Machine-learning estimates, not calculations

According to ML-HSE06, gold replacing a silicon atom next to zinc at a silicon site in diamond cubic Si [Fd-3m] has a complex binding energy for total charge -2 of 1.12 eV.

At the surrogate HSE06 level, silver at a hafnium site paired with a hydrogen atom at an interstitial site in monoclinic HfO2 shows an energy lowering upon pairing, Ag_Hf(-2) + H_i(+1) → Ag_Hf–H_i(-1) of 1.19 eV.